Estimates, from a fitted model

ML-estimated band-gap energy [eV]:
Sr4GeP4As12 = 1.1
BaGaClO2 = 4.8
CoP2.9Sb0.1 = 0.40
Pb0.82Sn0.18S = 0.79
Sr2MgB2S6 = 3.6
Mg0.92Ca0.08OP0.02 = 6.9
CuAlSe4 = 1.5
Sn2Zn7Mg2Na2Se14 = 2.1